Rough figures, taken from calculations and perturbed at random

monoclinic ZrO2 [P21/c], F on O's site next to Ti on Zr's site / approximate HSE06 / transition level below conduction band (0/-1) 0.28 eV